Neural-network predictions for materials that may not exist (not first-principles results)

cubic CuI(110) deposited on orthorhombic ZnSb(100) | ML-r²SCAN+rVV10 with HSE06 band edges | valence band offset of the film with respect to the substrate -0.55 eV